Estimates, from a fitted model

# ML-estimated high-frequency relative permittivity; ML-estimated bandgap [eV]
InMnAsO, 9.6 0.85
Eu2FeH6, 6.3 1.46
IAu0.05Br0.95, 6.3 1.36
Cd3SiSe5, 6.4 2.20
Ba2Mg2Al12O22, 2.69 6.64
Al2InAgHgSe6, 6.6 1.67
Mg0.14Nb1.86Pb1.83O6.39, 5.7 3.42
Fe4As6ON12, 6.0 1.91
Cu0.88Hg0.12Cr2O4, 6.0 1.80
CuP, 14.0 1.14
samarium orthoantimonate (I4_1/amd, tetragonal), 3.66 4.11
Fe4P12V, 21.2 0.11
Mn3AlN3, 8.0 1.47
Ba4Ti3O10, 4.71 3.43
Al2Bi4O9 (P2_1/c, monoclinic), 4.88 3.18
La2AgI6Br, 4.85 3.18